Machine-learning estimates, not calculations

{"compound": "theta-Al₂O₃", "system": "Ag–Al defect pair (Ag_Al–Alᵢ)", "method": "ML-DFT-HSE06", "remark": "shallow levels aren't counted", "transition level ε(+/2+) measured from the VBM [eV]": 1.28}
{"compound": "β-N₄Si₃", "system": "Be–H defect pair (Beᵢ–Hᵢ)", "method": "ML-predicted DFT-HSE06", "remark": "shallow levels aren't counted", "transition level ε(+/3+) measured from the VBM [eV]": 1.17}
{"compound": "zinc-blende GeSi", "system": "C–Be defect pair (C_Ge–Beᵢ), modeled as an ordered alloy", "method": "estimated DFT-HSE06", "binding energy Eb (C_Ge× + Beᵢ× → (C_Ge–Beᵢ)×, positive = bound) [eV]": 0.72}
{"compound": "2H-WS2", "space_group": "P63/mmc", "system": "Cl on S's site next to interstitial F", "method": "ML-predicted DFT-HSE06", "binding energy Eb (Cl_S• + Fᵢ′ → (Cl_S–Fᵢ)×, positive = bound) [eV]": 0.76}
{"compound": "cubic AsB", "space_group": "F4̄3m", "system": "Ge–Cu defect pair (Ge_B–Cuᵢ)", "method": "ML-estimated DFT-HSE06", "binding energy Eb (Ge_B• + Cuᵢ′ → (Ge_B–Cuᵢ)×, positive = bound) [eV]": 0.73}
{"compound": "polar orthorhombic HfO₂", "space_group": "Pca2₁", "system": "Al–Lu defect pair (Al_Hf–Lu_Hf)", "method": "surrogate DFT-HSE06", "remark": "shallow levels aren't counted", "transition level ε(2−/0) measured down from the CBM [eV]": 4.64}
{"compound": "rutile SnO2", "space_group": "P42/mnm", "system": "Si on Sn's site next to interstitial Na", "method": "ML-predicted DFT-HSE06", "binding energy Eb (Si_Sn• + Naᵢ• → (Si_Sn–Naᵢ)••, positive = bound) [eV]": 0.02}
{"compound": "zircon-type O₄SiZr", "system": "interstitial Hf (Hfᵢ) diffusion, 2+ charge state", "method": "ML-DFT-r2SCAN", "migration barrier [eV]": 0.52}